Estimates, from a fitted model

ML-estimated lattice constant c [angstroms]:
Cu<sub>1.18</sub>Mn<sub>0.83</sub>As<sub>0.891</sub>P<sub>0.099</sub> (P4/nmm): 7.02
LiNb<sub>0.8</sub>Ta<sub>0.2</sub>In<sub>0.01</sub>O<sub>3</sub> (R3c): 15.27
Ce3Al2Pt7 (R-3m): 12.37
Ge<sub>2</sub>Ho<sub>3</sub>SbSe<sub>14</sub>Sr<sub>3</sub> (P321): 7.62
SbTe (I4/mcm): 21.20
K5MnIn2 (R-3m): 22.84
Al<sub>2</sub>Mg<sub>3</sub> (P4<sub>2</sub>/mnm): 6.79
KCr<sub>4</sub>FeO<sub>8</sub> (I-4m2): 11.85
KTaMoO<sub>6</sub> (R3c): 11.81
Ce<sub>5</sub>Sn<sub>3</sub>Cl (P6<sub>3</sub>/mcm): 7.50
SrTa<sub>2</sub>In<sub>2</sub> (I4/mmm): 10.83
Fe<sub>4</sub>CoPGa<sub>2</sub> (I4/mcm): 8.75
Ba<sub>0.06</sub>Sr<sub>2.94</sub>LaSe<sub>2</sub>O<sub>8</sub> (I4/mmm): 16.83
YbTl<sub>2</sub>Au (P4/nmm): 5.55
Ca<sub>3</sub>ZnN<sub>2</sub>O (P4/mmm): 11.20
CsYTe<sub>2</sub> (R-3m): 27.03
RbLiMnS<sub>1.9</sub>O<sub>0.1</sub> (I4/mmm): 12.51
RbGa<sub>3</sub>S<sub>2</sub>O<sub>6</sub>F<sub>6</sub> (P6<sub>3</sub>mc): 12.76
ScAuCo<sub>3</sub> (I4/mmm): 9.06
HoGeSbO<sub>6</sub> (P4<sub>2</sub>nm): 5.85
Ti0.72Hf0.28B2 (P6/mmm): 4.092
Na0.92Tl0.08Gd0.8Yb0.18Er0.02F4 (P-6): 7.19
MgMnGe<sub>2</sub>O<sub>6</sub> (R-3): 11.25
BaLi<sub>2</sub>C (P6<sub>3</sub>/mmc): 8.75
PbTeF3 (P-3m1): 9.67
Li<sub>5</sub>BiTe<sub>4</sub>O<sub>16</sub> (I4<sub>1</sub>/a): 12.55
Cd<sub>0.89</sub>Mn<sub>0.11</sub>Se (P6<sub>3</sub>mc): 9.19
Ca<sub>2</sub>Co<sub>4</sub>As<sub>2</sub>Rh (I4/mmm): 9.29
LaAu<sub>0.9514</sub>Ag<sub>0.0396</sub>Sb<sub>2</sub> (P4/nmm): 11.05
SbYZn (P6<sub>3</sub>/mmc): 9.08
tetragonal Fe3SmGe3 (I4/mmm, no. 139): 7.77
ordered Mg<sub>0.5</sub>Cd<sub>0.5</sub>O (R-3m): 12.94